Machine-learning estimates, not calculations

We ran ML-predicted r2SCAN+rVV10 on the PrCd (100)/PdAs2 (100) interface and found that its work of interfacial separation is 2.83 J/m2. When the Zr (10-10)/HfN (100) interface is calculated with ML-predicted r2SCAN+rVV10, the work of interfacial separation is 3.03 J/m2. We ran ML-predicted r2SCAN+rVV10 on the PdSi (011)/RuAl (111) interface and found that its work of interfacial separation is 5.04 J/m2. When Sc (0001)/Pd2Si (10−11) is calculated with ML-predicted r2SCAN+rVV10 (remark: this method has passed no lab check, and failed one on pairs that react), the work of separation (WoS) is 3.68 J/m2.